# Values estimated by a neural network (not calculations)

[ML-r2SCAN+rVV10] C8H9N3O2S2 in P-1: estimated band gap = 2.7 eV
[ML-r2SCAN+rVV10] ZrMnS3 in R-3: energy of formation = -1.5 eV per atom
[ML-r2SCAN+U] Ra2GdKF8 in R3: estimated band gap = 6.2 eV
[ML-HSE06] Tl2BaO4 in P21/c, Pb-for-Tl substitution (Pb_Tl) (remark: further charges may be stable): transition level above valence band (+1/0) = 1.4 eV
[ML-r2SCAN] Zn5Te4S(11-20) in R3m: ionization potential = 5.5 eV
[ML-r2SCAN+rVV10 with HSE06 band edges] ScF3(110)/SrTiO3(100) heterojunction: valence offset (film less substrate) = -3.1 eV
[ML-r2SCAN+rVV10] Pd3CoLu4Sb4 in P-43m: estimated band gap = 0.0 eV
[ML-r2SCAN] Na7O6P in P21: static permittivity = 7